Estimates, from a fitted model

# ML-estimated formation enthalpy [eV per atom]; ML-estimated atomic volume [Å³/atom]; ML-estimated thermal conductivity [W/m·K]; ML-estimated Debye temperature [K]
Zn₄TeO₇: -1.64 11.23 4.10 420
SrY2CuO5: -3.08 13.20 2.77 450
potassium tantalum fluoride (K₂TaF₆): -3.30 15.45 1.48 260
H₂SO₃: -1.04 11.19 2.04 270
chromium gallium chloride (Cr₂GaCl₉): -1.39 24.6 1.32 210
zinc bismuth fluoride (Zn₃BiF₉): -2.51 12.59 1.30 330
Na3CrNO3: -1.66 14.24 2.21 390
TlGa2: 0.02 22.4 32.2 130
NaGaH₂SiO₅ (Imma): -2.19 10.46 2.74 490
cesium potassium yttrium chloride (Cs₂KYCl₆): -2.51 34.2 0.82 180
SrF3: -3.23 13.48 2.00 320
barium ytterbium fluoride (BaYbF₅): -4.21 14.67 1.87 300
SnCl₄ (tin tetrachloride): -1.07 31.7 1.25 130
S₄AgRe: -0.32 19.81 2.09 200
gadolinium zinc beryllium nitride (Gd₂ZnBe₂N₄): -1.24 11.16 4.18 490
Ce2NbAl: -0.25 25.4 4.87 190
terbium nitride (TbN₂): -1.11 12.23 11.4 440
cesium gallium oxide (Cs₃GaO₃): -1.82 23.6 0.85 180
Mo₆Cl₂O₁₁ (P2₁/m): -1.91 13.47 6.5 360
NiAu2: 0.03 14.87 103 220
lithium manganese oxide (Li₂Mn₂O₃): -2.12 10.30 4.67 550
Mn₂CdI₂O₉: -1.16 14.10 1.18 280
GaNi2Mo: -0.22 12.65 16.0 270
Na₃YbSiF₁₀: -3.59 12.79 2.20 370
strontium magnesium chloride (Sr₆Mg₇Cl₂₆): -2.51 25.6 1.31 250
YCu₃ intermetallic: -0.21 16.34 30.1 270
Br₂O₇: 0.10 15.34 3.15 210
magnesium phosphide (MgP): -0.68 19.67 3.64 460
MgTi(PO₄)₂: -2.86 11.83 3.87 600
barium chromium oxide (Ba₃Cr₄O₁₂): -2.53 14.68 2.07 330
Lu3Fe5O12 (Ia-3d): -2.55 11.61 5.9 490
Sb5IS7: -0.29 26.0 0.90 190